ML estimates for real and hypothetical materials (not calculations):

According to ML-HSE, amorphous La57Si43 oxynitride with 40% N (remark: a learned potential made the glass) has a predicted E_gap (incl. tail states) of 3.83 eV.
According to an ML model of a learned potential, amorphous antimony-tellurium-sulfur (24 at.% Sb, 61 at.% Te and 15 at.% S) has a ρ_mass of 5.62 g/cm³.
According to ML-HSE06 + spin-orbit coupling, the In0.375Al0.4375Ga0.1875As–Al0.3125Ga0.6875As0.9375Sb0.0625 heterointerface grown on InP(001) (remark: this method failed a lab check) has a CBO (Al0.3125Ga0.6875As0.9375Sb0.0625 relative to In0.375Al0.4375Ga0.1875As) of 0.03 eV.
At the ML-r²SCAN+rVV10 level, amorphous Al51Bi49 oxide (remark: a learned potential made the glass) shows a mass density ρm of 6.42 g/cm³.
According to ML-r²SCAN+rVV10, Mg3CuS4 in P63mc has a formation enthalpy of -1.21 eV/atom.
At the ML-r²SCAN+rVV10 level, tetragonal AgInS2(101) on top of Ruddlesden-Popper Ba2ZrS4(001) (remark: this method failed a lab check) shows an interface separation energy of 0.65 J/m².
According to ML-r²SCAN, the AlAs4GaHgSi(100) surface in P-1 has an E_surf of 0.58 J/m².
According to ML-r²SCAN, CaHfGa intermetallic in P4/nmm has a predicted E_gap of 0.00 eV.
At the ML-RPBE level, the (0001) facet of Bi5NiPd10Te7 (bismuth nickel palladium telluride) in P3m1 shows an energy of adsorption of OH (GGA-RPBE) of 0.90 eV.
According to ML-r²SCAN, Zn4BeO5 (zinc beryllium oxide) in Cc has a predicted E_gap of 1.89 eV.
According to ML-r²SCAN with HSE06's shift, amorphous Mg48B4.7O31.7N15.6 (remark: a learned potential made the glass; this method failed a lab check) has a predicted Eg (Tauc) of 2.99 eV.
At the ML-r²SCAN with hybrid band edges level, the interface between Si0.9Al0.1O1.19N0.51 and monolayer MoS2 (remark: a learned potential made the glass; this method failed a lab check) shows a CBO (Si0.9Al0.1O1.19N0.51 relative to MoS2) of 2.66 eV.
At the ML-r²SCAN+rVV10 level, a bilayer of MnI2 (remark: this method failed a lab check) shows a separation work of 0.198 J/m².
According to ML-HSE06 + spin-orbit coupling, the InSb–GaAsSb (Sb content 18.75%) heterointerface grown on In0.0625Ga0.9375Sb(001) (remark: this method failed a lab check) has a VBO (InSb relative to GaAs0.8125Sb0.1875) of 0.41 eV.
At the ML-r²SCAN level, O5Pr2S2Ti2 in I4/mmm (temperature: 300 K) shows an isotopically pure lattice thermal conductivity of 5.8 W/(m K).
According to ML-r²SCAN, a neutral Al vacancy in Ni5AlGe3 in P63/mcm (Al-rich) has an energy of formation of 0.82 eV.
At the ML-r²SCAN level, CuRu intermetallic in Pm-3m shows a modulus of rigidity of 80 GPa.
According to ML-r²SCAN, a dilute Sn solute in W in Pm-3n has an E_sol relative to the pure solute element of 1.64 eV.
At the ML model of a learned potential level, amorphous Al60As40 oxynitride with 39% N shows a ρ_mass of 3.62 g/cm³.
According to ML-r²SCAN with HSE06 band edges, arsenic-site boron in AgAl3As2Se2 in P-4m2 (at the allowed chemical potentials that minimize its formation energy) (remark: further charges may be stable) has a defect formation energy E^f for a mid-gap Fermi level of 2.14 eV.
According to ML-r²SCAN+rVV10, Nb(110) on B-ended ScB2(0001) (aluminium diboride structure) (remark: this method failed a lab check) has a work of interfacial separation per unit area of 6.56 J/m².
According to ML-r²SCAN, the (100) surface of Al2Ti2SSi2O13 in P21 has an ionization potential (IP) of 7.48 eV.
At the ML-r²SCAN with HSE06 band edges level, interstitial H in NbV3Ni6S16 in I-42d (in the growth that favours it most) (remark: further charges may be stable) shows a defect formation energy E^f for a mid-gap Fermi level of 0.81 eV.
At the ML-r²SCAN+rVV10 level, FNbO3Se in P2_1/m shows an electron effective mass of 1.53 m₀.
According to an ML model of a dielectric-dependent hybrid + spin-orbit coupling, Sr0.5Pb0.5TiO3/SrHfO3 on BaSn0.75Ti0.25O3(001) (remark: this method failed a lab check) has a VBO (Sr0.5Pb0.5TiO3 relative to SrHfO3) of 1.34 eV.
According to ML-r²SCAN, Mn as a dilute alloying solute in Sc (scandium) in P6_3/mmc has an E_sol relative to the pure solute element of 0.29 eV.
According to ML-r²SCAN, the (032) surface of Tc13Si2 in P-1 has a work function of 4.80 eV.
According to ML-r²SCAN+rVV10 with HSE06 band edges, the CuAu(101)/BaO(001) interface has a ΦBn of 1.97 eV.
According to ML-r²SCAN, LaCoSi2 (lanthanum cobalt silicide) in R-3m (remark: without LO-TO splitting) has a maximum zone-center phonon frequency (no LO-TO splitting) of 395 cm⁻¹.
At the ML-r²SCAN level, the (210) facet of Mn6ReO8 (manganese rhenium oxide) in Fm-3m shows an E_surf of 1.14 J/m².
According to ML-r²SCAN+rVV10, a dilute Ru solute in C in P63/mmc has an E_sol relative to the pure solute element of 5.32 eV.
At the ML-HSE level, sillenite Bi12O20Zr shows a predicted E_gap of 3.43 eV.